Machine-learning estimates for materials that may not exist (not calculations):

ML-DFT-r2SCAN run on Ba2Ti3O8 [P4_332] finished: electronic permittivity by r2SCAN = 4.47
ML-r²SCAN+rVV10 run on Pm-3n V3Si(100) on F-43m YNiBi(100) (remark: this method failed a lab check) finished: work of separation = 2.92 J/m²
ML-r²SCAN+rVV10 run on Al (110)/TiS3 monolayer contact finished: unrelaxed work of separation = 2.09 J/m²
ML-DFT-r2SCAN run on K2SeO4 [P3m1] finished: static dielectric constant = 6.19
ML-DFT-r2SCAN run on GaNb3N6 [C2/c] finished: formation energy = -0.85 eV/atom
ML-r²SCAN+rVV10 run on SrO (strontium monoxide) [Pnma], (201) facet finished: ionization potential = 3.44 eV
ML-r²SCAN with HSE06's shift run on melt-quenched amorphous Ge3S46Te51 (remark: a learned potential made the glass; this method failed a lab check) finished: estimated Tauc gap = 0.72 eV
ML-DFT-HSE06 run on C9H7AgN2 [P21], S on N's site (remark: further charges may be stable) finished: transition level above valence band (+1/0) = 1.96 eV
ML-DFT-HSE06 run on Ca3Zn2O5 [Pmn2_1], (010) facet, from the bulk band edges finished: ionization potential = 5.93 eV
ML-r²SCAN+rVV10 with HSE06 band edges run on tetragonal ThOSe (001) on top of monoclinic Ga4GeO8 (001) finished: valence offset (film less substrate) = 2.77 eV
ML-r²SCAN+rVV10 run on amorphous Nb68As32 oxide (remark: a learned potential made the glass) finished: Young's modulus = 58 GPa
ML-DFT-r2SCAN run on MgBe [P213], (221) surface finished: surface energy = 0.97 J/m2